# Estimates from a network trained on simulations for possibly hypothetical materials (not calculations)

ML-DFT (r2SCAN) run on crystalline Ni3ZrC4/amorphous Al2O3 interface (remark: a learned potential made the glass; this method failed a lab check) finished: metal gate effective work function = 4.05 eV
ML-DFT (r2SCAN) run on Rh3Hf/amorphous HfSiO4 interface (remark: a learned potential made the glass; this method failed a lab check) finished: metal gate effective work function = 4.57 eV
ML-DFT (r2SCAN) run on crystalline Ta3ZrC4 on amorphous Al2O3 (remark: a learned potential made the glass; this method failed a lab check) finished: metal gate effective work function = 3.80 eV
ML-DFT (r2SCAN) run on VZr/amorphous ZrO2 interface (remark: a learned potential made the glass; this method failed a lab check) finished: metal gate effective work function = 3.73 eV
ML-DFT (r2SCAN) run on Cr3Zn/amorphous ZrO2 interface (remark: a learned potential made the glass; this method failed a lab check) finished: metal gate effective work function = 4.03 eV
ML-DFT (r2SCAN) run on Sc3Ir/amorphous SiO2 interface (remark: a learned potential made the glass; this method failed a lab check) finished: metal gate effective work function = 3.29 eV
ML-DFT (r2SCAN) run on largely disordered Zn3Zr on amorphous Al2O3 (remark: a learned potential made the glass; this method failed a lab check) finished: metal gate effective work function = 3.77 eV
ML-DFT (r2SCAN) run on TcW/amorphous HfO2 interface (remark: a learned potential made the glass; this method failed a lab check) finished: metal gate effective work function = 3.98 eV
ML-DFT (r2SCAN) run on crystalline TiZrC2 on amorphous HfO2 with 7 O/nm² between them (remark: a learned potential made the glass; this method failed a lab check) finished: metal gate effective work function = 3.75 eV
ML-DFT (r2SCAN) run on SrNi on amorphous Al2O3 (remark: a learned potential made the glass; this method failed a lab check) finished: metal gate effective work function = 3.28 eV
ML-DFT (r2SCAN) run on Ti3Sc/amorphous SiO2 interface (remark: a learned potential made the glass; this method failed a lab check) finished: metal gate effective work function = 3.47 eV
ML-DFT (r2SCAN) run on crystalline Mn3Mo/amorphous HfSiO4 interface, interfacial oxygen 2 nm⁻² (remark: a learned potential made the glass; this method failed a lab check) finished: metal gate effective work function = 4.47 eV
ML-DFT (r2SCAN) run on crystalline ReTi/amorphous HfO2 interface (remark: a learned potential made the glass; this method failed a lab check) finished: metal gate effective work function = 3.96 eV
ML-DFT (r2SCAN) run on crystalline Ru3Cd/amorphous HfO2 interface (remark: a learned potential made the glass; this method failed a lab check) finished: metal gate effective work function = 4.39 eV
ML-DFT (r2SCAN) run on CoCa/amorphous HfO2 interface (remark: a learned potential made the glass; this method failed a lab check) finished: metal gate effective work function = 3.25 eV
ML-DFT (r2SCAN) run on Sc3Nb/amorphous HfO2 interface, interfacial oxygen 7 nm⁻² (remark: a learned potential made the glass; this method failed a lab check) finished: metal gate effective work function = 3.33 eV
ML-DFT (r2SCAN) run on Au3Be/amorphous HfSiO4 interface (remark: a learned potential made the glass; this method failed a lab check) finished: metal gate effective work function = 4.49 eV
ML-DFT (r2SCAN) run on crystalline HfN/amorphous HfO2 interface (remark: a learned potential made the glass; this method failed a lab check) finished: metal gate effective work function = 3.55 eV
ML-DFT (r2SCAN) run on Re3Co/amorphous HfO2 interface (remark: a learned potential made the glass; this method failed a lab check) finished: metal gate effective work function = 4.18 eV
ML-DFT (r2SCAN) run on crystalline NbW/amorphous HfO2 interface (remark: a learned potential made the glass; this method failed a lab check) finished: metal gate effective work function = 3.86 eV
ML-DFT (r2SCAN) run on BaTa/amorphous Al2O3 interface (remark: a learned potential made the glass; this method failed a lab check) finished: metal gate effective work function = 3.23 eV
ML-DFT (r2SCAN) run on Re3Ni/amorphous HfO2 interface (remark: a learned potential made the glass; this method failed a lab check) finished: metal gate effective work function = 4.19 eV
ML-DFT (r2SCAN) run on La3Si on amorphous Al2O3 (remark: a learned potential made the glass; this method failed a lab check) finished: metal gate effective work function = 3.33 eV
ML-DFT (r2SCAN) run on Si3Co/amorphous ZrO2 interface (remark: a learned potential made the glass; this method failed a lab check) finished: metal gate effective work function = 3.89 eV